Compound, Symmetry, Functional, Result
Sr3InBS6, P2_1/c, ML-r²SCAN+rVV10 and r²SCAN, effective longitudinal optical phonon frequency 30.6 meV
AgRuVO6, C2/c, ML-r2SCAN, predicted ∂Eg/∂(ln V) 0.71 eV